These calculated values have been blurred a little, so none is exact

sapphire (Al2O3), C on O's site next to C on O's site by approximate HSE06 (remark: a level of C_O–C_O may be missing) -> E(-1/-2) − E_VBM 5.47 eV
wurtzite GaN, one S atom in place of a host N atom adjacent to a single Ga vacancy by approximate HSE06 (remark: S_N–v_Ga can rearrange into a lower defect) -> binding energy for S_N(+1) + v_Ga(-2) → S_N–v_Ga(-1) 2.26 eV
monoclinic HfO2 (P21/c), nearest-neighbour pair of substitutional W on the Hf site and Si at a site normally held by Hf by approximate HSE06 (remark: some electrons of Si_Hf–W_Hf(-3) may be the host's own) -> E(-2/-3) − E_VBM 5.67 eV
wurtzite AlN, nitrogen vacancy beside a Ca_Al substitution by approximate HSE06 (remark: at or just beyond a band edge in HSE06) -> ε(-2/-3) referenced to the valence band edge 5.92 eV
beta-Ga2O3 (C2/m), Ti_Ga-O_i complex by approximate HSE06 -> binding energy (positive if they attract) (between neutral defects) 1.23 eV
monoclinic ZrO2, C on O's site next to Sr on Zr's site by approximate HSE06 -> location of ε(-2/-4) above the valence band edge 3.72 eV
diamond cubic Si (Fd-3m), nearest-neighbor pair of substitutional N on the Si sublattice and substitutional Au on the Si sublattice by approximate HSE06 (remark: at or just beyond a band edge in HSE06) -> position of the -1/-2 level above the VBM 1.35 eV
bulk hexagonal BN, nearest-neighbour configuration of the V_N defect and one Si atom in place of a host B atom by approximate HSE06 -> CBM-referenced depth of ε(+2/+1) 4.01 eV
zinc-blende GaAs (F-43m), silicon on the arsenic site beside beryllium on the gallium site by approximate HSE06 -> pair binding energy at total charge 0 -0.11 eV
HfZrO4 (Pc), N atom occupying an O site, an ordered alloy by approximate HSE06 -> thermodynamic charge transition level (+1/-1) from the valence band 1.67 eV
bixbyite Y2O3, interstitial Sb atom, q = +5 by approximate r2SCAN (remark: r2SCAN's barrier changed by -0.42 eV from the smaller supercell to the larger, so it may not be converged in the cell's size; In r2SCAN a form with the displaced host atom further from the guest, or the host further rearranged, lies up to 0.3 eV below the lowest compact form) -> rate-limiting migration barrier (in all three dimensions) 1.65 eV
zircon-type HfSiO4, H_i defect in the first coordination shell of Ti substituting for Hf by approximate HSE06 -> charge-neutral pair binding energy 2.76 eV
SiC (F-43m), substitutional N on the Si sublattice diffusing with a Si vacancy, q = -1, 3C, unpaired electrons: 2 by approximate r2SCAN -> migration barrier (in all three dimensions) 5.84 eV